Crystal  Method  Remark  Predicted E_Tauc [eV]
melt-quenched amorphous Y/B-doped SiO2 (10 cation % Y and 8 cation % B)  ML-r2SCAN with HSE06's shift  a learned potential made the glass; this method failed a lab check  6.88